A fitted model's guesses for possibly hypothetical materials

1. amorphous Nb0.6Hf0.4O2.3–GaAs interface: ML-r2SCAN with hybrid band edges (remark: a learned potential made the glass; this method failed a lab check) ΔEc (Nb0.6Hf0.4O2.3 relative to GaAs) 0.87 eV
2. trigonal Ni2Ga2Pd (11-20) surface (P3m1): ML-DFT-r2SCAN r²SCAN adsorption energy of C 3.03 eV
3. tetragonal C13H10N4 (I4/mmm): ML-DFT-r2SCAN shear modulus 5.0 GPa
4. orthorhombic CdZn4O5 (Pca2_1): ML-r2SCAN+U (remark: without LO-TO splitting) top zone-centre optical mode 563 cm⁻¹
5. 85.1ZnO–14.9Ta2O5 glass (mol%): ML-r2SCAN+rVV10 (remark: a learned potential made the glass) elastic modulus 91 GPa
6. ruthenium containing dissolved molybdenum at 750 kelvin: ML-DFT-r2SCAN free energy of grain boundary segregation -0.15 eV
7. trigonal Co2Zn2Ge (P-3m1): ML-DFT-r2SCAN unscreened plasma frequency 4.40 eV
8. orthorhombic Cs2CdHfS4 (Fddd): ML-r2SCAN+rVV10 (remark: without LO-TO splitting) top zone-centre optical mode 399 cm⁻¹
9. monoclinic CuPtP4 (P2_1/c): ML-r2SCAN+rVV10 formation enthalpy -0.38 eV atom⁻¹
10. hexagonal BeHfO2 (10-10) surface (P6_3/mmc): ML-DFT-r2SCAN E_surf 1.59 J/m²
11. hexagonal Pd6Sn2Te (P-62m): ML-DFT-r2SCAN unscreened plasma frequency 4.39 eV
12. BaTe3(001)/CdTe(110) heterojunction: ML-r2SCAN+rVV10 with HSE06 band edges band offset VBM(BaTe3) − VBM(CdTe) -0.64 eV
13. triclinic Li8Be2Ge2TeN6 (P1): ML-DFT-r2SCAN mh* 1.47 m_0
14. CuAlO(PO4) (Pnma): ML-DFT-HSE06 ion-clamped dielectric constant 2.89
15. cubic Ta3B (210) surface (Pm-3n): ML-DFT-r2SCAN E_surf 2.72 J/m²
16. monoclinic C16H21NO2 (P2_1): ML-r2SCAN+rVV10 mh* 11.6 m_0